Surrogate-model predictions

ML-r²SCAN+rVV10 run on cubic AlP (100)/orthorhombic Y3TaO7 (010) stack finished: work of separation = 1.63 J/m²